Surrogate-model predictions

Calculations on a H_i interstitial beside substitutional iron on the silicon sublattice in alpha-quartz SiO2 (space group P3221) with ML-predicted HSE06 yield a fixed-charge binding energy (q = +1) of 0.4 eV.

With ML-HSE06, we obtain for substitutional N on the O site with the Co_i defect as its nearest neighbour in HfO2 (space group Pca21) a binding energy associated with N_O(-1) + Co_i(-2) → N_O–Co_i(-3) of 0.12 eV.

With surrogate HSE06, we obtain for Cu on Zr's site next to Y on Zr's site in HfZrO4 (space group Pc) (an ordered alloy) a complex binding energy, Cu_Zr(0) + Y_Zr(-1) → Cu_Zr–Y_Zr(-1) of 0.64 eV.

Calculations on the As_Al-Ti_Al pair in corundum (Al2O3) with surrogate HSE06 yield a binding energy (positive if they attract) (As_Al(0) + Ti_Al(+1) → As_Al–Ti_Al(+1)) of 0.42 eV.